These calculated values have been blurred a little, so none is exact

Compound	Symmetry	System	Theory	Remark	Result
monoclinic HfO2	-	Ti_Hf–Sn_Hf complex	approximate DFT-HSE06	-	E_bind for (Sn_Hf-Ti_Hf)′′′ formed from Sn_Hf′′ + Ti_Hf′ (> 0 is attractive) -0.1 eV
Si2N2O	Cmc2_1	V_N–C_N complex	approximate DFT-HSE06	C_N–v_N(0) can rearrange into a lower defect; C_N–v_N can rearrange into a lower defect; v_N(0) can rearrange into a lower defect; v_N can rearrange into a lower defect	E_bind for neutral pair from neutral constituents (> 0 is attractive) 2.03 eV
HfZrO4	Pc	Ti on Hf's site next to Y on Zr's site, an ordered alloy	approximate DFT-HSE06	the host may rearrange around Ti_Hf–Y_Zr(+1); the host may rearrange around Ti_Hf(+2); the host may rearrange around Y_Zr(+1)	E_bind for Fermi level at the host's own trapped hole's level (> 0 is attractive) 0.15 eV
zincblende GaAs	F-43m	N_As–Cu_Ga complex	approximate DFT-HSE06	-	E_bind for (Cu_Ga-N_As)^{×} formed from Cu_Ga^{×} + N_As^{×} (> 0 is attractive) -0.19 eV
Al2O3	C2/m	Cl migration by the vacancy mechanism, θ-phase, on O's site, paired with a vacancy of O, charge +3	approximate DFT-r2SCAN	-	[0 1 0] migration barrier 2.51 eV
wurtzite GaN	P6_3mc	P_N–Ca_Ga complex	approximate DFT-HSE06	Ca_Ga–P_N(+5) can rearrange into a lower defect; Ca_Ga–P_N(+5) may not be converged; Ca_Ga–P_N can rearrange into a lower defect	transition level (+5/+1) above E_v 0.5 eV
bcc W	Im-3m	Au–vacancy pair moving on the W sublattice	approximate DFT-r2SCAN	-	3D migration energy barrier E_m 1.82 eV
CaF2	Fm-3m	Ti migration by the vacancy mechanism, fluorite-type, on Ca's site, paired with a vacancy of Ca, charge 0	approximate DFT-r2SCAN	-	3D migration energy barrier E_m 0.87 eV
diamond cubic Si	-	Cl_i–Sn_Si complex	approximate DFT-HSE06	Sn_Si–Cl_i(+1) is lower with its parts further apart	E_bind for (Sn_Si-Cl_i)^{•} formed from Sn_Si^{×} + Cl_i^{•} (> 0 is attractive) 0.12 eV
Ge-I	-	V_Ge–Sb_Ge complex	approximate DFT-HSE06	-	E_bind for (Sb_Ge-V_Ge)^{×} formed from Sb_Ge^{•} + V_Ge′ (> 0 is attractive) 1.25 eV
bulk 2H-WSe2	P6_3/mmc	diffusion of interstitial Cr, +1 charge state, unpaired electrons: 5	approximate DFT-HSE06	-	migration barrier in the (0 0 1) plane 0.19 eV
zincblende Si0.5Ge0.5	-	H_i–B_Ge complex, ordered alloy	approximate DFT-HSE06	-	E_bind for (B_Ge-H_i)^{×} formed from B_Ge′ + H_i^{•} (> 0 is attractive) 1.02 eV